compound  symmetry  functional  vib. free energy (298 K) [meV per atom]
InNbO3  Pca21, no. 29  ML-r2SCAN  18